Estimates for ideal, clean interfaces

When a LaGa2(10-11) [P6/mmm]/Li2CeP2(0001) [P-3m1] junction is calculated with ML-predicted r2SCAN+rVV10 (remark: this method failed a lab check: work of separation), the ideal work of separation (W_sep) is 1 J m-2.
We ran ML-predicted r2SCAN+rVV10 on a V(110) [Im-3m]/ZrRu(111) [Pm-3m] junction and found that its ideal work of separation (W_sep) is 4.7 J m-2.
We ran ML-predicted r2SCAN+rVV10 on Co(0001) on Ta3N5(110) (pseudobrookite structure) (remark: this method failed its lab check) and found that its separation work is 2.2 J m-2.
We ran ML-predicted r2SCAN+rVV10 on a NiGe(001) [Pnma]/MgB4(001) [Pnma] junction (remark: this method failed a lab check: work of separation) and found that its ideal work of separation (W_sep) is 2.6 J m-2.
When a MgAg(100) [Pm-3m]/Nb(111) [Im-3m] junction is calculated with ML-predicted r2SCAN+rVV10, the ideal work of separation (W_sep) is 2.8 J m-2.
When a Ta2Si(101) [I4/mcm]/Zr3AlN(001) [Cmcm] junction is calculated with ML-predicted r2SCAN+rVV10, the ideal work of separation (W_sep) is 3.3 J m-2.
When a SiO2(01-11) [P3221]/CaSO4(001) [Cmcm] junction is calculated with ML-predicted r2SCAN+rVV10, the ideal work of separation (W_sep) is 1.3 J m-2.
When La(111)/PtSi(210) is calculated with ML-predicted r2SCAN+rVV10 (remark: this method has passed no lab check, and failed one on pairs that react), the separation work is 3.1 J m-2.
We ran ML-predicted r2SCAN+rVV10 on Fm-3m NiSi2(111) on Fm-3m Ir2P(111) and found that its ideal work of separation (W_sep) is 3.6 J m-2.
When a Ru4Si3(001) [Pnma]/Tc(10-10) [P63/mmc] junction is calculated with ML-predicted r2SCAN+rVV10, the ideal work of separation (W_sep) is 4.4 J m-2.
When a Ti8C5(01-15) [R-3m]/MgMoN2(10-10) [P63/mmc] junction is calculated with ML-predicted r2SCAN+rVV10 (remark: this method failed a lab check: work of separation), the ideal work of separation (W_sep) is 4.7 J m-2.
When Fm-3m Co(100) on I41/amd WB(112) is calculated with ML-predicted r2SCAN+rVV10, the ideal work of separation (W_sep) is 4.8 J m-2.